# Approximate values from a learned model for real and hypothetical materials

Task: estimate the ML-r2SCAN with HSE06 band edges result for the Cl_O defect in ringwoodite (Mg2O4Si) (under the most favorable growth conditions for the defect) (remark: further charges may be stable).
Answer: ΔHf (EF = E_VBM + Eg/2) 3.4 eV

Q: What does ML-DFT (r2SCAN) give for F8La2Ra (C2/m, monoclinic) (remark: without LO-TO splitting)?
A: The ω_max(Γ) is 406 cm-1.

Task: estimate the ML-r2SCAN+rVV10 result for Ca3MgSe8Y3 (R-3m, rhombohedral).
Answer: formation energy per atom -2.1 eV/atom

Task: estimate the ML-r2SCAN on a learned potential's paths result for Sb diffusion via vacancies in Cu3S2Sb (C2/m, monoclinic) (path: the easiest).
Answer: migration barrier 0.7 eV

Q: What does an ML model of the study of a defect (r2SCAN, against HSE06's band edges) give for the Cl_i defect in As2Mg7Te6Zn2 (P1, triclinic) (remark: further charges may be stable)?
A: The defect formation energy E_f (EF at midgap, most favorable chemical potentials) is 2.0 eV.

Task: estimate the ML-r2SCAN+rVV10 result for amorphous Si–Sb–Se (17 at.% Si, 25 at.% Sb and 58 at.% Se) (remark: a learned potential made the glass).
Answer: per-atom formation energy -0.3 eV/atom

Q: What does ML-DFT (r2SCAN) give for the Va_Sn[0] defect in Dy2O7Sn2 (P21, monoclinic) (Sn-rich conditions)?
A: The E_f is 9.9 eV.

Task: estimate the ML-r2SCAN with hybrid band edges result for amorphous Sc0.7Nd0.3O1.5/Si (remark: a learned potential made the glass; this method failed a lab check; 4f levels left out).
Answer: barrier height for electrons going from Si to Sc0.7Nd0.3O1.5 1.7 eV

Task: estimate the ML-DFT (r2SCAN) result for Al2Ag6Mo5Pd3 (C2/m).
Answer: bare plasma frequency ωpl 3.8 eV

Q: What does ML-DFT (r2SCAN) give for Hf2OZr2 (P-3, trigonal)?
A: The bulk elastic modulus is 135 GPa.

Task: estimate the ML-DFT (r2SCAN) result for N6Th3W (Cmc21, orthorhombic).
Answer: r2SCAN-BTE orientationally averaged lattice thermal conductivity at 300 K in the isotopically pure limit 6 W/(m K)

Q: What does ML-DFT (r2SCAN) give for Gd2H2RbS18Ti2V8 (I4/mmm, tetragonal)?
A: The rigidity modulus is 38 GPa.